Ba2ZrTe2S2 (space group I4/mmm, No. 139); ML-HSE06; ε∞: 7.80
BaCuO2 (space group P6/mmm, No. 191); ML-r2SCAN; high-frequency dielectric constant ε∞ (r2SCAN): 5.08
Na2SrV4O12 (space group P4/nbm, No. 125); ML-r2SCAN; ε∞: 3.25
Cs2BaSrTi2Nb2O12 (space group C2/c, No. 15); ML-r2SCANh; ε∞: 4.52
UMo6S8 (space group Pbcn, No. 60); ML-r2SCAN; high-frequency dielectric constant ε∞ (r2SCAN): 16.4
MgCa4Se2S3 (space group Imm2, No. 44); ML-r2SCAN; high-frequency dielectric constant ε∞ (r2SCAN): 4.76
Ca2ZnWN4 (space group Pmn2_1, No. 31); ML-r2SCAN; ε∞: 5.31
AsIF2 (space group Ama2, No. 40); ML-HSEsol; ε∞: 3.02
BiLiP2O7 (space group C2, No. 5); ML-HSE06; ε∞: 3.07
TlGaSiO4 (space group Pnma, No. 62); ML-HSE06; ε∞: 3.24
TlCaLaCl6 (space group P-31c, No. 163); ML-r2SCAN; high-frequency dielectric constant ε∞ (r2SCAN): 2.92
Na3AsS3 (space group P-4m2, No. 115); ML-HSE06; ε∞: 4.03
SrGa2S2Se2 (space group Cccm); ML-r2SCAN and r2SCAN+rVV10; ε∞: 5.28
LiMnBO3 (space group P-6); ML-HSE06; ε∞: 2.89
Zn5OTe4 (space group I-4m2); ML-HSE06; ε∞: 7.33
Ba2AmHfO6 (space group P4/mmm, No. 123); ML-r2SCAN; ε∞: 5.07
La4Zn3GaNi2SbS13 (space group P1); ML-HSE06; ε∞: 7.00
Zn3BeTe4 (space group P-43m, No. 215); ML-r2SCAN; high-frequency dielectric constant ε∞ (r2SCAN): 7.48
CaCO3 (space group P6_3/mmc, No. 194); ML-HSE06; ε∞: 2.51
ZnSiSb2 (space group Pna2_1, No. 33); ML-r2SCAN; ε∞: 14.0
DyTi4AlO10 (space group Pbam, No. 55); ML-HSE06; ε∞: 5.10
ScS2 (space group P21/c); ML-HSE06; ε∞: 8.9
MoO3 (space group Pnma, No. 62); ML-HSE06; ε∞: 4.74
Li2PbF6 (space group P-31m); ML-PBE0; ε∞: 2.27